Estimates, from a fitted model

Columns: ML-estimated band gap [eV]; ML-estimated room-temperature thermal conductivity [W/m·K]
Mg₂N₁₃P₇ is 4.9, 13.7
CsEuI₃ is 2.7, 0.66
Rb₂PtBr₁.₉Cl₂.₁ is 1.9, 0.76
Li3BaMnC2.7Au0.3 is 1.1, 2.53
Ca₂NaO₂ is 3.6, 51
Si₀.₆₅Ti₀.₃₅Se₂ is 0.9, 2.09
Al₀.₆In₀.₄As is 1.8, 7.4
Li₆Sb₈Sn₃Zn₃ is 0.28, 1.48
CsPbF₂.₃Cl₀.₇ is 4.2, 0.60
Ce₂CrNbO₁₆Y₆ is 2.6, 2.05
DyTe16I44 is 1.5, 0.486
Ag₂NiSe₄Sn is 0.8, 0.57
BaLi1.98Ag0.02SnS4 is 3.1, 1.81
monoclinic Li₀.₅MnOCl (P2/m, #10) is 2.3, 2.69
S₄SiSrZn is 4.1, 1.45
tetragonal Zn₀.₄₄Cd₂.₅₆P₂ (P4₂/nmc, #137) is 0.79, 2.37